Surrogate-model predictions

At the ML-HSE06 level, a substitutional Re impurity at the Al site paired with a substitutional I impurity at the O site in theta-Al2O3 [C2/m, no. 12] (remark: shallow levels aren't counted) shows a (+/0) charge transition level above the VBM of 4.67 eV.